Compound & Method & Remark & Electron barrier from the first layer into the second [eV] \\
\hline
SrHf$_{x}$Sn$_{1-x}$O$_{3}$ (x = 0.25)/CaSnO$_{3}$ heterojunction, pseudomorphic on LaGaO$_{3}$(001) & an ML model of a dielectric-dependent hybrid + SOC & this method failed a lab check & -0.63 \\
β-(Al$_{x}$Ga$_{1-x}$)$_{2}$O$_{3}$ (x = 0.625)/β-Al$_{x}$In$_{1-x}$GaO$_{3}$ (x = 0.75) heterojunction, pseudomorphic on β-Al$_{1.5}$Ga$_{0.5}$O$_{3}$(−201) & an ML model of a dielectric-dependent hybrid + SOC & this method failed a lab check & -0.65 \\
β-Al1.5Ga0.5O3/β-Al0.75Ga1.25O3 on β-Ga2O3(001) & an ML model of a dielectric-dependent hybrid + SOC & this method failed a lab check & -0.64 \\
Sr$_{0.5}$Pb$_{0.5}$Ti$_{0.75}$Ge$_{0.25}$O$_{3}$/K$_{x}$Na$_{1-x}$SbO$_{3}$ (x = 0.5) heterojunction, pseudomorphic on La$_{0.5}$Y$_{0.5}$Ga$_{0.25}$Sc$_{0.75}$O$_{3}$(001) & an ML model of a dielectric-dependent hybrid + SOC & this method failed a lab check & -1.97 \\
Ba0.5Pb0.5HfO3/BaZrO3 on SrHf0.75Ti0.25O3(001) & an ML model of a dielectric-dependent hybrid + SOC & this method failed a lab check & 0.33 \\
PbZr$_{x}$Hf$_{1-x}$O$_{3}$ (x = 0.5)/La$_{x}$Y$_{1-x}$ScO$_{3}$ (x = 0.5) heterojunction, pseudomorphic on PbSnO$_{3}$(001) & an ML model of a dielectric-dependent hybrid + SOC & this method failed a lab check & 1.96 \\
Sr$_{0.5}$Pb$_{0.5}$Hf$_{0.25}$Sn$_{0.75}$O$_{3}$/PbSn$_{x}$Ti$_{1-x}$O$_{3}$ (x = 0.75) heterojunction, pseudomorphic on SrGeO$_{3}$(001) & an ML model of a dielectric-dependent hybrid + SOC & this method failed a lab check & -0.74 \\
β-Al$_{0.75}$In$_{0.5}$Ga$_{0.75}$O$_{3}$/β-Al$_{x}$In$_{1-x}$GaO$_{3}$ (x = 0.75) heterojunction, pseudomorphic on β-Al$_{0.5}$In$_{0.25}$Ga$_{1.25}$O$_{3}$(−201) & an ML model of a dielectric-dependent hybrid + SOC & this method failed a lab check & 0.27 \\
Sr$_{x}$Ca$_{1-x}$TiO$_{3}$ (x = 0.5)/SrHfO$_{3}$ heterojunction, pseudomorphic on SrHf$_{0.5}$Sn$_{0.5}$O$_{3}$(001) & an ML model of a dielectric-dependent hybrid + SOC & this method failed a lab check & 2.20 \\
PbHf$_{x}$Sn$_{1-x}$O$_{3}$ (x = 0.75)/LaSc$_{x}$Lu$_{1-x}$O$_{3}$ (x = 0.5) heterojunction, pseudomorphic on SrHf$_{0.5}$Sn$_{0.5}$O$_{3}$(001) & an ML model of a dielectric-dependent hybrid + SOC & this method failed a lab check & 2.57 \\
β-AlIn$_{x}$Ga$_{1-x}$O$_{3}$ (x = 0.5)/β-(Al$_{x}$Ga$_{1-x}$)$_{2}$O$_{3}$ (x = 0.375) heterojunction, pseudomorphic on β-Al$_{0.25}$Ga$_{1.75}$O$_{3}$(010) & an ML model of a dielectric-dependent hybrid + SOC & this method failed a lab check & 0.79 \\
BaTi$_{x}$Ge$_{1-x}$O$_{3}$ (x = 0.5)/SrSnO$_{3}$ heterojunction, pseudomorphic on AgNbO$_{3}$(001) & an ML model of a dielectric-dependent hybrid + SOC & this method failed a lab check & -0.56 \\
β-(Al$_{x}$Ga$_{1-x}$)$_{2}$O$_{3}$ (x = 0.25)/β-Al$_{1.25}$In$_{0.5}$Ga$_{0.25}$O$_{3}$ heterojunction, pseudomorphic on β-Al$_{0.75}$Ga$_{1.25}$O$_{3}$(010) & an ML model of a dielectric-dependent hybrid + SOC & this method failed a lab check & -0.18 \\
YInO$_{3}$/PbTiO$_{3}$ heterojunction, pseudomorphic on SrTiO$_{3}$(001) & an ML model of a dielectric-dependent hybrid + SOC & this method failed a lab check & -1.65 \\
PbHf$_{x}$Ti$_{1-x}$O$_{3}$ (x = 0.25)/BaHf$_{x}$Ti$_{1-x}$O$_{3}$ (x = 0.25) heterojunction, pseudomorphic on K$_{0.5}$Ag$_{0.5}$TaO$_{3}$(001) & an ML model of a dielectric-dependent hybrid + SOC & this method failed a lab check & -0.01 \\
β-Ga$_{2}$O$_{3}$/β-(Al$_{x}$Ga$_{1-x}$)$_{2}$O$_{3}$ (x = 0.625) heterojunction, pseudomorphic on β-Ga$_{2}$O$_{3}$(001) & an ML model of a dielectric-dependent hybrid + SOC & this method failed a lab check & 1.09 \\
PbHfO$_{3}$/SrHfO$_{3}$ heterojunction, pseudomorphic on NdScO$_{3}$(001) & an ML model of a dielectric-dependent hybrid + SOC & this method failed a lab check & 1.76 \\
La$_{x}$Y$_{1-x}$ScO$_{3}$ (x = 0.5)/LaYO$_{3}$ heterojunction, pseudomorphic on PrScO$_{3}$(001) & an ML model of a dielectric-dependent hybrid + SOC & this method failed a lab check & 0.59 \\
LaAl$_{x}$Sc$_{1-x}$O$_{3}$ (x = 0.5)/Sr$_{x}$Pb$_{1-x}$ZrO$_{3}$ (x = 0.5) heterojunction, pseudomorphic on La$_{0.5}$Y$_{0.5}$Ga$_{0.5}$Sc$_{0.5}$O$_{3}$(001) & an ML model of a dielectric-dependent hybrid + SOC & this method failed a lab check & -1.43 \\
Ca$_{x}$Pb$_{1-x}$SnO$_{3}$ (x = 0.5)/Ca$_{0.5}$Pb$_{0.5}$Hf$_{0.75}$Ti$_{0.25}$O$_{3}$ heterojunction, pseudomorphic on KTa$_{0.5}$Nb$_{0.5}$O$_{3}$(001) & an ML model of a dielectric-dependent hybrid + SOC & this method failed a lab check & 0.35 \\
β-Al$_{0.25}$In$_{0.25}$Ga$_{1.5}$O$_{3}$/β-(Al$_{x}$Ga$_{1-x}$)$_{2}$O$_{3}$ (x = 0.75) heterojunction, pseudomorphic on β-Ga$_{2}$O$_{3}$(001) & an ML model of a dielectric-dependent hybrid + SOC & this method failed a lab check & 1.25 \\
LaAl0.25Lu0.75O3/LaGa0.5Sc0.5O3 on SrTiO3(001) & an ML model of a dielectric-dependent hybrid + SOC & this method failed a lab check & -0.28 \\
AgSbO$_{3}$/KTaO$_{3}$ heterojunction, pseudomorphic on BaSn$_{0.75}$Ge$_{0.25}$O$_{3}$(001) & an ML model of a dielectric-dependent hybrid + SOC & this method failed a lab check & 2.01 \\
β-(Al$_{x}$Ga$_{1-x}$)$_{2}$O$_{3}$ (x = 0.625)/β-Al$_{1.25}$In$_{0.25}$Ga$_{0.5}$O$_{3}$ heterojunction, pseudomorphic on β-Al$_{0.25}$Ga$_{1.75}$O$_{3}$(010) & an ML model of a dielectric-dependent hybrid + SOC & this method failed a lab check & -0.59 \\